Machine-learning estimates, not calculations

ML-estimated r2SCAN+rVV10 predicts that P4/mmm MnIr(112) on P4/nmm BiOCl(001) (remark: this method failed a lab check: work of separation) has an interface separation energy of 0.7 J m⁻².